Estimated by a model fitted to DFT

orthorhombic ScSi(111)/cubic VN(100) junction; ML-r2SCAN+rVV10; ideal work of separation (W_sep) 1.65 J/m²
monoclinic CoGe(100)/rhombohedral Y2C(0001) junction; ML-r2SCAN+rVV10; ideal work of separation (W_sep) 2.92 J/m²
cubic Ni3Ge(110)/cubic PtAl(110) junction; ML-r2SCAN+rVV10; ideal work of separation (W_sep) 4.31 J/m²
hexagonal Ta2AlC(0001)/ferroelectric orthorhombic ZrO2(100) junction; ML-r2SCAN+rVV10 (remark: this method failed a lab check: work of separation); ideal work of separation (W_sep) 2.87 J/m²